Surrogate-model predictions

Within ML-r2SCAN+rVV10, P4/mmm FePt(100) on P63/mmc Ta2AlC(0001) is found to have an ideal work of separation of 5.5 J/m2.